Estimates for ideal, clean interfaces

ZrGe2(010) (Cmcm) on top of Ca2Ta2O7(100) (Fd-3m) was studied in ML-estimated r²SCAN+rVV10 (remark: this method failed a lab check: work of separation), where its work of separation equals 0.9 J m⁻².
Pnma ZrGe(110) on Cmc21 Ca3Ti2O7(100) was studied in ML-estimated r²SCAN+rVV10 (remark: this method failed a lab check: work of separation), where its work of separation equals 1.2 J m⁻².